crystal & symmetry & theory & remark & top zone-centre optical mode [cm^-1] \\
\hline
X1-Ho2SiO5 & - & ML-DFT-r2SCAN & without LO-TO splitting & 1030 \\
Ba12MgSb2Ir3Pt6O36 & C2 & ML-DFT-r2SCAN & without LO-TO splitting & 736 \\
Sr4PtO6 & P3m1 & ML-PBEsol+U & without LO-TO splitting & 581 \\
SrMg2P2 & P-3m1 & ML-DFT-r2SCAN & without LO-TO splitting & 322 \\
HfAs2O6F2 & P-3m1 & ML-r²SCAN+rVV10 & without LO-TO splitting & 994 \\
LiAuTe & Fddd & ML-DFT-r2SCAN & without LO-TO splitting & 287 \\
Ac2FeCrO6 & C2/m & ML-r²SCAN+U & without LO-TO splitting & 696 \\
Ba7Rh(BTe3)6 & P-1 & ML-DFT-r2SCAN & without LO-TO splitting & 743 \\
Ba(Pt3)2 & Fddd & ML-DFT-r2SCAN & without LO-TO splitting & 224 \\
CaY2Zr4O12 & Cmme & ML-DFT-r2SCAN & without LO-TO splitting & 759 \\
Ag3TaTe3Se & Pmn2_1 & ML-DFT-r2SCAN & without LO-TO splitting & 239 \\
Rb6SbAsS6 & Cc & ML-DFT-r2SCAN & without LO-TO splitting & 390 \\